Machine-learning estimates for possibly hypothetical materials (not calculations).

compound & space group & case & theory & remark & result \\
\hline
Fe$_{3}$Sc$_{5}$N$_{8}$ & R$\bar{3}$m & (11$\bar{2}$6) facet & ML-r2SCAN & - & adsorption energy of O by r2SCAN 0.27 eV \\
YBa$_{2}$SbO$_{6}$ & Fm$\bar{3}$m & Mn substitutional on Sb & ML-HSE06 & further charges may be stable & transition level above valence band (0/-1) 0.58 eV \\
V$_{2}$GeO$_{4}$ & Pbca & (001) facet & ML-r2SCAN & - & ionization potential 3.82 eV \\
Sb$_{5}$As$_{6}$O$_{24}$ & P1 & - & ML-HSE06 & - & estimated band gap 1.61 eV \\
WNi$_{4}$/GaSb(110) interface & - & - & ML-r2SCAN & - & interface energy 0.66 J/m² \\
bcc niobium & - & dilute limit of W doping & ML-r2SCAN & - & heat of solution from its element -0.05 eV \\
Bi(0001)/RhSi(110) interface & - & - & ML-r²SCAN+rVV10 & this method failed a lab check & work of separation 0.92 J/m² \\
SnSr$_{3}$Se$_{4}$ & I$\bar{4}$3m & (411) facet & ML-r²SCAN+rVV10 & - & ionization potential 4.25 eV \\
Ti$_{0.58}$Zr$_{0.38}$B$_{0.04}$ metallic glass & - & - & ML-r2SCAN & a learned potential made the glass & formation energy 0.09 eV/atom \\
ScHfGe & Pnma & - & ML-r2SCAN & - & shear modulus 59 GPa \\
boron in iridium at 900 K & - & - & ML-r2SCAN & - & free energy of segregation to grain boundaries -1.59 eV \\
interface of SrSn$_{0.75}$Zr$_{0.25}$O$_{3}$ with SrHfO$_{3}$ grown on KTaO$_{3}$(001) & - & - & an ML model of a dielectric-dependent hybrid+SOC & this method failed a lab check & hole barrier from the first layer into the second -0.21 eV \\
tribarium tungstate & R$\bar{3}$ & (01$\bar{1}$2) facet & an ML model of the study of adsorption in HSE06+D4 (starting from r²SCAN's structures) & - & adsorption energy of NH3 by HSE06+D4 -0.96 eV \\
Rh4PtGa5 & P4/mmm & (111) surface & an ML model of the study of adsorption in HSE06 (starting from r²SCAN's structures) & - & adsorption energy of OH by HSE06 0.09 eV \\
rhombohedral PtTe(0001) contact on orthorhombic AlGaN$_{2}$(010) [wurtzite (10-10)], fit 4 & - & - & ML-r²SCAN+rVV10 with HSE06 band edges & this method failed a lab check & electron barrier 2.54 eV \\
C$_{6}$Ag$_{3}$N$_{3}$O$_{9}$ & P2$_{1}$ & - & ML-r²SCAN+rVV10 & - & hole mass 3.7 m_e \\
hexagonal AuSn(0001) contact on tetragonal SnO$_{2}$(110) & - & - & ML-r²SCAN+rVV10 with HSE06 band edges & this method failed a lab check & electron barrier -0.26 eV \\
InCaCsO$_{3}$ & Cmcm & - & ML-r²SCAN and HSE06 & - & electronic permittivity 3.31 \\
stack of two Cu$_{2}$I(OH)$_{3}$ monolayers & - & - & ML-r²SCAN+rVV10 & this method failed a lab check & work of separation 0.606 J/m² \\
PtZnO$_{3}$ & P6$_{3}$/mmc & - & ML-r2SCAN & - & formation energy -0.93 eV/atom \\
Tl(10$\bar{1}$0)/WSSe monolayer (Se side down) contact & - & - & ML-r²SCAN+rVV10 with HSE06 band edges & this method failed a lab check & electron barrier 0.59 eV \\
Fe2AlB & Pnma & (001) surface & ML-r2SCAN & - & work function 4.32 eV \\
Cd$_{3}$SrGe$_{3}$ & Pm$\bar{3}$n & - & ML-r2SCAN & - & formation energy -0.15 eV/atom \\
a-Ta$_{0.72}$Sc$_{0.28}$O$_{2.22}$ & - & - & ML-r2SCAN & a learned potential made the glass & static dielectric constant 19.0 \\
Th5P4Te & Immm & (112) surface & ML-r²SCAN+rVV10 & - & work function 2.98 eV \\
manganese orthosilicate olivine & - & (101) facet & ML-r2SCAN & - & surface energy 1.01 J/m2 \\
Zr(10$\bar{1}$0)/HfS$_{2}$ monolayer contact & - & - & ML-r²SCAN+rVV10 with HSE06 band edges & this method failed a lab check & electron barrier 0.48 eV \\
TiGeSb & Pnma & - & ML-r2SCAN & - & shear modulus 73 GPa \\
LiKTe$_{2}$ & I$\bar{4}$m2 & (100) facet & ML-r2SCAN & - & surface energy 0.22 J/m2 \\
Be$_{2}$NaH$_{2}$SeICl$_{4}$ & P$\bar{4}$ & - & ML-HSE06 & - & electronic permittivity 2.83 \\
interface of Cd$_{0.625}$Zn$_{0.375}$Se with Al$_{0.6875}$In$_{0.3125}$As grown on AlP$_{0.875}$Sb$_{0.125}$(110) & - & - & ML-HSE06+SOC & this method failed a lab check & hole barrier from the first layer into the second -0.55 eV \\
NaCl-type erbium phosphide & - & - & ML-r2SCAN & - & shear modulus 70 GPa \\